Estimates for ideal, clean interfaces

Q: What does estimated r²SCAN+rVV10 give for the V<sub>2</sub>AlC(0001)/RbHoO<sub>2</sub>(0001) interface (remark: this method failed a lab check: work of separation)?
A: The work of separation is 0.4 J/m².

Q: What does estimated r²SCAN+rVV10 give for the Pd<sub>3</sub>Sn(100)/MoC(10-10) interface?
A: The work of separation is 4.6 J/m².

Q: What does estimated r²SCAN+rVV10 give for the V<sub>6</sub>Si<sub>5</sub>(011)/V(110) interface?
A: The work of separation is 4.4 J/m².

Task: estimate the estimated r²SCAN+rVV10 result for an Al(111) coating on HfO<sub>2</sub>(210) (polar orthorhombic hafnia type) (remark: this method failed a lab check: a work of adhesion's change between two substrates).
Answer: work of separation 1.3 J/m²

Task: estimate the estimated r²SCAN+rVV10 result for the SrTl(110)/cubic GeTe(100) interface (remark: this method failed a lab check: work of separation).
Answer: work of separation 1.1 J/m²

Task: estimate the estimated r²SCAN+rVV10 result for the Ir(100)/SrSn(111) interface.
Answer: work of separation 3.4 J/m²

Task: estimate the estimated r²SCAN+rVV10 result for the LaPb<sub>3</sub>(110)/BiSe<sub>2</sub>(100) interface (remark: this method failed a lab check: work of separation).
Answer: work of separation 1.3 J/m²

Task: estimate the estimated r²SCAN+rVV10 result for Cd(0001) on RuB2(210) (ruthenium diboride structure) (remark: this method has passed no lab check, and failed one on pairs that react).
Answer: work of separation 1.9 J/m²

Task: estimate the estimated r²SCAN+rVV10 result for the TiIr<sub>3</sub>(111)/PrHg(111) interface.
Answer: work of separation 3.3 J/m²

Task: estimate the estimated r²SCAN+rVV10 result for the Sc<sub>5</sub>Si<sub>3</sub>(0001)/Nb(100) interface.
Answer: work of separation 3.1 J/m²

Task: estimate the estimated r²SCAN+rVV10 result for the Y<sub>2</sub>BiO<sub>2</sub>(101)/Ni<sub>3</sub>Sn<sub>4</sub>(20-1) interface.
Answer: work of separation 1.6 J/m²

Task: estimate the estimated r²SCAN+rVV10 result for the ZrB<sub>2</sub>(10-11)/MgCN<sub>2</sub>(01-12) interface (remark: this method failed a lab check: work of separation).
Answer: work of separation 0.8 J/m²

Q: What does estimated r²SCAN+rVV10 give for the YSe(100)/TiGa<sub>3</sub>(112) interface?
A: The work of separation is 1.4 J/m².

Q: What does estimated r²SCAN+rVV10 give for the hexagonal CdS(0001)B/BaSe<sub>3</sub>(100) interface?
A: The work of separation is 0.7 J/m².

Task: estimate the estimated r²SCAN+rVV10 result for the GaAs(110)/LiC(011) interface.
Answer: work of separation 0.4 J/m²

Task: estimate the estimated r²SCAN+rVV10 result for the Fe<sub>2</sub>B(101)/monoclinic HfO<sub>2</sub>(10-1) interface (remark: this method failed a lab check: work of separation).
Answer: work of separation 1.8 J/m²

Q: What does estimated r²SCAN+rVV10 give for the W<sub>2</sub>B(101)/WS<sub>2</sub>(0001) interface (remark: this method failed a lab check: work of separation)?
A: The work of separation is 1.3 J/m².

Q: What does estimated r²SCAN+rVV10 give for the Rh<sub>2</sub>P(110)/CaCN<sub>2</sub>(11-20) interface (remark: this method failed a lab check: work of separation)?
A: The work of separation is 0.9 J/m².

Task: estimate the estimated r²SCAN+rVV10 result for the Ag<sub>2</sub>BaSnS<sub>4</sub>(100)/trigonal La<sub>2</sub>O<sub>3</sub>(0001) interface.
Answer: work of separation 0.7 J/m²

Task: estimate the estimated r²SCAN+rVV10 result for the SrHg(110)/La<sub>2</sub>O<sub>2</sub>S(0001) interface (remark: this method failed a lab check: work of separation).
Answer: work of separation 0.7 J/m²

Q: What does estimated r²SCAN+rVV10 give for the HfIr<sub>3</sub>(100)/SrS<sub>2</sub>(112) interface (remark: this method failed a lab check: work of separation)?
A: The work of separation is 2.8 J/m².

Q: What does estimated r²SCAN+rVV10 give for TiAl(101) on SiO2(001) (α-cristobalite structure) (remark: this method failed a lab check: a work of adhesion's change between two substrates)?
A: The work of separation is 2.4 J/m².

Q: What does estimated r²SCAN+rVV10 give for Fm-3m Rb2SnCl6(111) on P63mc InN(0001)A?
A: The work of separation is 0.7 J/m².

Q: What does estimated r²SCAN+rVV10 give for the PdGe(101)/Nb<sub>3</sub>B<sub>2</sub>(111) interface?
A: The work of separation is 3.5 J/m².